Properties predicted by machine learning for real and hypothetical materials (not calculations):

Compound & Method & Remark & Total dielectric constant (electronic + ionic) \\
\hline
Al–Ta–La–Ge–O glass (27.9 at.% Al, 4.9 at.% Ta, 3 at.% La, 1.9 at.% Ge and 62.3 at.% O) & ML-r2SCAN & a learned potential made the glass & 11.4 \\
AgSiTe glass (atomic ratio Ag:Si:Te = 61:36:3) & ML-r2SCAN & a learned potential made the glass & 19.3 \\
Al–Si–Y–O–N glass (29.6 at.% Al, 8.6 at.% Si, 4.7 at.% Y, 33.7 at.% O and 23.4 at.% N) & ML-r2SCAN & a learned potential made the glass & 10.2 \\
amorphous Fe60Sn25Zn15 oxide & ML-r2SCAN & a learned potential made the glass & 14.6 \\
WGeSbTe glass (atomic ratio W:Ge:Sb:Te = 10:28:18:44) & ML-r2SCAN & a learned potential made the glass & 30.9 \\
Al–Ti–B–O glass (36.5 at.% Al, 1.6 at.% Ti, 1.6 at.% B and 60.3 at.% O) & ML-r2SCAN & a learned potential made the glass & 8.7 \\
amorphous B47Mn22Ga22Hf9 oxide & ML-r2SCAN & a learned potential made the glass & 8.1 \\
amorphous P5Se78S17 & ML-r2SCAN & a learned potential made the glass & 7.6 \\
Ti–Y–O–N glass (34 at.% Ti, 3.8 at.% Y, 39.2 at.% O and 23 at.% N) & ML-r2SCAN & a learned potential made the glass & 34.7 \\
amorphous Sb25As11Ge12Se52 & ML-r2SCAN & a learned potential made the glass & 18.0 \\
amorphous Mg35Sn30Te20Ga15 oxide & ML-r2SCAN & a learned potential made the glass & 13.3 \\
Sn–In–Ge–Si–O glass (16 at.% Sn, 8.7 at.% In, 7.7 at.% Ge, 2.4 at.% Si and 65.2 at.% O) & ML-r2SCAN & a learned potential made the glass & 12.9 \\
amorphous La49Zr37B14 oxide & ML-r2SCAN & a learned potential made the glass & 22.5 \\
Ti–W–Zr–O glass (19.9 at.% Ti, 6.5 at.% W, 4.7 at.% Zr and 68.8 at.% O) & ML-r2SCAN & a learned potential made the glass & 23.5 \\
Si–Ti–B–O–N glass (20.4 at.% Si, 11.6 at.% Ti, 3.2 at.% B, 57.1 at.% O and 7.8 at.% N) & ML-r2SCAN & a learned potential made the glass & 7.7 \\
amorphous Sn81Al19 oxide & ML-r2SCAN & a learned potential made the glass & 13.8 \\
amorphous Sn57Li27Ga16 oxide & ML-r2SCAN & a learned potential made the glass & 13.3 \\
Al–Ta–Zr–O glass (19.1 at.% Al, 10.8 at.% Ta, 4.9 at.% Zr and 65.3 at.% O) & ML-r2SCAN & a learned potential made the glass & 13.4 \\
P–Sn–Hf–O glass (22 at.% P, 5 at.% Sn, 2.7 at.% Hf and 70.3 at.% O) & ML-r2SCAN & a learned potential made the glass & 6.62 \\
amorphous In49Ga38W13 oxide & ML-r2SCAN & a learned potential made the glass & 14.6 \\
amorphous Li46Ta42Zr12 oxide & ML-r2SCAN & a learned potential made the glass & 17.0 \\
Mg–O–N glass (55.9 at.% Mg, 20.3 at.% O and 23.8 at.% N) & ML-r2SCAN & a learned potential made the glass & 11.6 \\
SnNiTeS glass (atomic ratio Sn:Ni:Te:S = 37:9:46:8) & ML-r2SCAN & a learned potential made the glass & 36.8 \\
Te–Nb–O glass (24 at.% Te, 8 at.% Nb and 68 at.% O) & ML-r2SCAN & a learned potential made the glass & 26.2 \\
GeTeSe glass (atomic ratio Ge:Te:Se = 26:43:31) & ML-r2SCAN & a learned potential made the glass & 16.1 \\
amorphous C60B18N22 at 3.254 g/cm³ & ML-r2SCAN & a learned potential made the glass & 10.2 \\
Si–Al–La–O–N glass (18.5 at.% Si, 13.5 at.% Al, 10.1 at.% La, 29 at.% O and 29 at.% N) & ML-r2SCAN & a learned potential made the glass & 13.2 \\
Si–Al–Lu–O–N glass (22.8 at.% Si, 13.2 at.% Al, 4 at.% Lu, 37.2 at.% O and 22.8 at.% N) & ML-r2SCAN & a learned potential made the glass & 8.3 \\
Al–Ge–Zr–O glass (21.4 at.% Al, 13.7 at.% Ge, 1.8 at.% Zr and 63.1 at.% O) & ML-r2SCAN & a learned potential made the glass & 9.2 \\
Al–B–Si–O glass (18.1 at.% Al, 13.5 at.% B, 6.9 at.% Si and 61.4 at.% O) & ML-r2SCAN & a learned potential made the glass & 5.53 \\
amorphous Ge10Te8S82 & ML-r2SCAN & a learned potential made the glass & 6.45 \\
Zn–W–Sn–O glass (23.5 at.% Zn, 11.6 at.% W, 2.2 at.% Sn and 62.7 at.% O) & ML-r2SCAN & a learned potential made the glass & 12.8 \\